Estimates, from a fitted model

# ML-estimated unit-cell parameter a [angstroms]; ML-estimated total thermal conductivity [W/mK]
Ca0.1Sr0.9WO4 (No. 88), 5.485, 3.04
H3I6OP (No. 199), 11.09, 0.68
NbSe0.83S1.17 (P63/mmc), 3.316, 7.3
Fe2La (No. 194), 6.95, 7.9
AgLaMo4O14 (No. 79), 10.38, 1.47
MnAl4ZnS8 (P-4), 7.48, 2.54
Sm3Tl (Pm-3m), 4.955, 7.0
LaO4Si9 (No. 140), 8.59, 5.4
Ba2CuO6Zn (No. 139), 5.852, 1.98
KTi18Ge14O40 (P-6m2), 7.19, 3.47
MgMo2Si3Ti2 (P63/mmc), 6.59, 8.5
FTeY (No. 129), 4.188, 3.34
OPrRuV (No. 129), 4.206, 6.0
K2Mn4NiZn (No. 166), 6.43, 4.44
NiS1.6O0.4 (No. 205), 6.53, 4.72
Ca2Ge2MnOS6 (P-421m), 9.05, 1.26
Au3Ba4Sn20 (No. 223), 9.47, 7.8
ordered Rb1.5Na0.5SeO4 (No. 164), 5.930, 1.22
YSi1.66Ge0.01 (No. 191), 5.950, 13.5
Ta4Co2C (Fd-3m), 11.36, 4.66
HoTlNi (P-62m), 7.44, 10.5
K2PtCl6-type Br6MoRb2, 10.27, 0.70
LiCuFeF6 (P42/mnm), 4.721, 2.97
Rb3ReF7 (I41/a), 7.84, 0.92
MgRu2S6 (No. 136), 5.697, 11.4
HoBrO (P4/nmm), 3.823, 3.37
CaFKO3Te (No. 187), 6.102, 1.40
Lu2SnGe2 (P4/mbm), 6.59, 13.6
CeGaSb2 (I41/amd), 6.72, 3.12
Cs2CoP2I2O6 (I41/amd), 8.49, 1.42
Zn0.02Mg0.98Ni2Se3 (No. 186), 5.263, 1.82
Pb6PrRu4 (No. 121), 7.68, 3.24